A fitted model's guesses

ML-r2SCAN+rVV10 gives a (10-1)-oriented surface of monoclinic Fr4Sr3CaBi4 intermetallic (No. 6) a surface formation energy of 0.4 J/m2.
ML-r2SCAN gives a (110)-oriented surface of cubic Cu2AgSi (copper silver silicide) (No. 216) a surface formation energy of 0.9 J/m2.
ML-r2SCAN gives a (001)-oriented surface of orthorhombic Ag2YAlZr2Se8 (No. 17) a surface formation energy of 0.4 J/m2.
ML-r2SCAN+rVV10 gives a (001)-oriented surface of monoclinic AgZnInS3 (silver zinc indium sulfide) (No. 8) a surface formation energy of 0.6 J/m2.